Estimates from a network trained on simulations for materials that may not exist.

compound  method  remark  EF − Ev at the interface [eV]
NbB(111) [Cmcm]/BaO(100) [Fm3̄m]  ML-r2SCAN+rVV10 with HSE06 band edges  this method failed a lab check  2.9
LiPb(101̄1) [R3̄m]/CaMgC₂O₆(101̄4) [R3̄]  ML-r2SCAN+rVV10 with HSE06 band edges  this method failed a lab check  5.4
V₂GaC(0001) [P6₃/mmc]/InO(0001) [P6₃/mmc], fit 2  ML-r2SCAN+rVV10 with HSE06 band edges  this method failed a lab check  1.3
NbP(001) [I4₁md]/GaSb(100) [F4̄3m]  ML-r2SCAN+rVV10 with HSE06 band edges  this method failed a lab check  0.0
Ag(100) [Fm3̄m]/ZnTe(110) [F4̄3m]  ML-r2SCAN+rVV10 with HSE06 band edges  this method failed a lab check  0.8
ScAs(100) [Fm3̄m]/KNdS₂(0001) [R3̄m]  ML-r2SCAN+rVV10 with HSE06 band edges  this method failed a lab check; 4f levels left out  0.2
K(110) [Im3̄m]/La₂Si₂O₇(011) [P2₁/c]  ML-r2SCAN+rVV10 with HSE06 band edges  this method failed a lab check  4.6
ErMg(100) [Pm3̄m]/AlGaN₂(100) [Pmc2₁] [wurtzite (11-20)]  ML-r2SCAN+rVV10 with HSE06 band edges  this method failed a lab check; 4f levels left out  2.6
Pd₇Se₂(100) [P2₁/c]/BN(0001) [P6₃/mmc]  ML-r2SCAN+rVV10 with HSE06 band edges  this method failed a lab check  2.6
FeAl₃Si₂(001) [Pbcn]/RuSi(110) [P2₁3]  ML-r2SCAN+rVV10 with HSE06 band edges  this method failed a lab check  0.3
TaSi₂(0001) [P6₄22]/Ca₂GeO₄(010) [Pnma]  ML-r2SCAN+rVV10 with HSE06 band edges  this method failed a lab check  4.4
Au(100) [Fm3̄m]/RuAs₂(010) [Pnnm]  ML-r2SCAN+rVV10 with HSE06 band edges  this method failed a lab check  0.9